Machine-learning estimates for real and hypothetical materials:

| crystal | space group | functional | isochoric specific heat capacity (298 K) [J g⁻¹ K⁻¹] |
|---|---|---|---|
| C13H21NO4S | C2 | ML-r²SCAN | 1.21 |